{"formula": "InCdPS4", "sg": "I-4", "xc": "ML-r2SCAN", "predicted E_gap [eV]": 2.30}
{"formula": "RbGdP2S6", "sg": "P-1", "case": "Ti on Gd's site, in the growth that favours it most", "xc": "ML-r²SCAN with HSE06 band edges", "remark": "further charges may be stable", "E_form (EF at midgap) [eV]": 0.94}
{"formula": "Zr2O(SeO4)", "sg": "C2/c", "xc": "ML-r2SCAN", "shear modulus G [GPa]": 48.6}
{"formula": "Au3 Pd1", "sg": "Pm3̄m, No. 221", "xc": "ML-r2SCAN", "r2SCAN plasma frequency [eV]": 7.24}
{"formula": "Cr5 Ge1", "sg": "Cmmm, No. 65", "xc": "ML-PBEsol", "shear modulus G [GPa]": 124}
{"formula": "AlₓGa₁₋ₓN (x = 0.6875)/In₀.₁₈₇₅Al₀.₃₇₅Ga₀.₄₃₇₅N interface on GaN(0001)", "xc": "ML-HSE06 + spin-orbit coupling", "remark": "this method failed a lab check", "valence band offset of the first layer with respect to the second layer [eV]": -0.35}
{"formula": "F2 O4 Tc1 V2", "sg": "Pnma, No. 62", "case": "(013) surface, from the bulk band edges", "xc": "ML-HSE06", "VBM depth below vacuum [eV]": 5.86}
{"formula": "BiThO", "sg": "P4/nmm", "xc": "ML-r²SCAN+rVV10", "bulk elastic modulus [GPa]": 95}
{"formula": "P63/mmc RhTe(10-10) on Pnma Sb2S3(101)", "xc": "ML-r²SCAN+rVV10 with HSE06 band edges", "remark": "this method failed a lab check", "Ec − EF at the interface [eV]": 0.64}
{"formula": "Ga1 La1 O6 Y2", "sg": "P2₁, No. 4", "xc": "ML-r2SCAN", "predicted E_gap [eV]": 4.70}
{"formula": "Ge(SeO3)2", "sg": "P21/c", "case": "F on O's site, in the growth that favours it most", "xc": "ML-r²SCAN with HSE06 band edges", "remark": "further charges may be stable", "E_form (EF at midgap) [eV]": 1.05}
{"formula": "YPd₃(100) [Pm3̄m] on top of HfSe₃(001) [P2₁/m]", "xc": "ML-r²SCAN+rVV10", "remark": "this method failed a lab check", "W_sep [J/m2]": 1.67}
{"formula": "LaGa₂(0001) [P6/mmm] on top of CrSb(101̄0) [P6₃/mmc]", "xc": "ML-r²SCAN+rVV10", "remark": "this method failed a lab check", "W_sep [J/m2]": 2.25}
{"formula": "Co1 F6 Lu1", "sg": "Fm3̄m, No. 225", "xc": "ML-r²SCAN+U", "shear modulus G [GPa]": 46.0}
{"formula": "CdZr2O5", "sg": "Pnma", "xc": "ML-r²SCANh", "predicted E_gap [eV]": 4.36}
{"formula": "Ca₃Sc₂Si₃O₁₂ garnet", "case": "Zr_Si", "xc": "ML-r²SCAN with HSE06 band edges", "remark": "further charges may be stable", "(0/1-) defect level above the top of the valence band [eV]": 6.15}